{"compound": "trigonal zirconium mercury carbide (Zr5Hg4C4)", "space_group": "#164", "system": "(0001) surface plane", "method": "ML-r2SCAN meta-GGA", "surface energy γ [J/m²]": 0.54}
{"compound": "monoclinic palladium zirconium fluoride (PdZrF8)", "space_group": "#14", "system": "(100) surface plane, from the bulk band edges", "method": "ML-r2SCAN+rVV10", "IP [eV]": 10.00}
{"compound": "CaAg on a β-Ga2O3(-201) substrate", "method": "ML-r2SCAN with HSE06 band edges", "remark": "this method failed a lab check", "Schottky barrier Φ_n [eV]": -0.22}
{"compound": "PbSnO3/YxBi1−xGaO3 (x = 0.5) interface, (001) orientation, at the in-plane lattice constant of SrSnO3", "method": "an ML model of a dielectric-dependent hybrid + SOC", "remark": "this method failed a lab check", "valence band lineup (first layer measured from the second layer) [eV]": -0.18}
{"compound": "monoclinic BaBiBS4", "space_group": "#11", "method": "ML-r2SCAN meta-GGA", "E_form [eV per atom]": -1.05}
{"compound": "stack with a mixed oxide of magnesium (50%) and thorium (50%) between amorphous SiO2 and amorphous HfO2", "method": "ML-r2SCAN meta-GGA", "remark": "a learned potential made the glass; this method failed a lab check; the HfO2 is largely crystalline", "threshold voltage shift [V]": -0.342}
{"compound": "Ca7Mn(BO3)6", "space_group": "R-3", "method": "ML-r2SCAN+U", "effective mass of holes [m_0]": 10.7}
{"compound": "single-layer α-In2Se3 (tetrahedral In down)/PdBi2", "method": "ML-r2SCAN+rVV10", "unrelaxed work of separation W_sep [J/m²]": 0.32}